# ML estimates

## monoclinic Sr(FO₄)₂·4H₂O in C2/m
ML-r2SCAN+rVV10 results
estimated energy gap: 2.54 eV

## tetragonal Cs₃CaCo₂FeO₈ in P4̄
ML-HSE06 results
formation energy from the elements: -1.59 eV atom⁻¹

## cubic W₇Cr(110) surface in Im3̄m
ML-r2SCAN results
workfunction: 4.85 eV

## ThV2Si2C in P4/mmm, (113) surface
ML-PBEsol results
workfunction: 3.89 eV

## wadeite (K₂ZrSi₃O₉), potassium vacancy
ML-r2SCAN with HSE06 band edges results
remark: further charges may be stable
charge-state transition level (0/-) referenced to the VBM: 1.51 eV

## Ru3Si on amorphous ZrO2 with 4.5 O/nm² between them
ML-r2SCAN results
remark: a learned potential made the glass
rigid work of separation: 2.63 J/m^2

## interface of β-AlIn₀.₂₅Ga₀.₇₅O₃ with β-Al₁.₅Ga₀.₅O₃, strained to β-In₀.₂₅Ga₁.₇₅O₃ (2̄01)
an ML model of a dielectric-dependent hybrid with spin–orbit coupling results
remark: this method failed a lab check
conduction-band edge of β-Al₁.₅Ga₀.₅O₃ above that of β-AlIn₀.₂₅Ga₀.₇₅O₃: 0.50 eV

## RbMgAlSb2 in C2/m
ML-r2SCAN and r2SCAN+rVV10 results
high-frequency dielectric constant ε∞: 7.59

## orthorhombic Co₆SiPd₉ in Fmm2, neutral silicon vacancy, silicon chemical potential at its upper limit
ML-r2SCAN results
ΔEf: 2.36 eV

## Ra2As2PbS4O4 in P-1
ML-r2SCAN results
static dielectric constant κ: 13.8

## amorphous Zr36Te53S11
ML-r2SCAN+rVV10 results
remark: a learned potential made the glass
Young's modulus E: 38.0 GPa

## tetragonal TbHf₂SnRh₃ in P4/nbm
ML-PBEsol with spin–orbit coupling results
room-temperature resistivity: 48 uOhm cm